{"formula": "interface of InP with GaAs1−xSbx (x = 0.4375) grown on GaSb(110)", "xc": "ML-HSE06 with spin–orbit coupling", "remark": "this method failed a lab check", "hole barrier from the first layer into the second [eV]": -0.7}
{"formula": "interface of Si1−xGex (x = 0.3125) with Si1−xGex (x = 0.8125) grown on Ge(001)", "xc": "ML-HSE06 with spin–orbit coupling", "remark": "this method failed a lab check", "hole barrier from the first layer into the second [eV]": -0.3}
{"formula": "interface of ZnTe with InP grown on ZnS0.25Te0.75(001)", "xc": "ML-HSE06 with spin–orbit coupling", "remark": "this method failed a lab check", "hole barrier from the first layer into the second [eV]": 0.5}
{"formula": "interface of Si1−xGex (x = 0.09375) with AlxGa1−xAs (x = 0.6875) grown on Ge(001)", "xc": "ML-HSE06 with spin–orbit coupling", "remark": "this method failed a lab check", "hole barrier from the first layer into the second [eV]": 0.3}
{"formula": "interface of In0.5625Al0.4375As0.9375P0.0625 with InxGa1−xAs (x = 0.5) grown on Zn0.625Cd0.375Se(001)", "xc": "ML-HSE06 with spin–orbit coupling", "remark": "this method failed a lab check", "hole barrier from the first layer into the second [eV]": -0.3}
{"formula": "AlAs0.5625Sb0.4375/In0.25Al0.25Ga0.5As0.4375Sb0.5625 on GaAs0.5625Sb0.4375(001)", "xc": "ML-HSE06 with spin–orbit coupling", "remark": "this method failed a lab check", "hole barrier from the first layer into the second [eV]": -0.6}
{"formula": "interface of InxAl1−xP (x = 0.375) with GaAs grown on GaSb(001)", "xc": "ML-HSE06 with spin–orbit coupling", "remark": "this method failed a lab check", "hole barrier from the first layer into the second [eV]": -0.7}
{"formula": "interface of In0.75Ga0.25As0.4375P0.5625 with InxAl1−xP (x = 0.5625) grown on In0.75Al0.25As0.1875P0.8125(001)", "xc": "ML-HSE06 with spin–orbit coupling", "remark": "this method failed a lab check", "hole barrier from the first layer into the second [eV]": 0.4}